These calculated values have been blurred a little, so none is exact

Q: What does approximate HSE06 give for F on O's site next to Sr on Hf's site in HfO2 in Pca21 (remark: the host may rearrange around F_O–Sr_Hf(+2); the host may rearrange around Sr_Hf(+1))?
A: The binding energy E<sub>b</sub> (energy cost of separating the pair) for F<sub>O</sub><sup>+</sup> + Sr<sub>Hf</sub><sup>+</sup> -> (F<sub>O</sub>-Sr<sub>Hf</sub>)<sup>2+</sup> is 0.41 eV.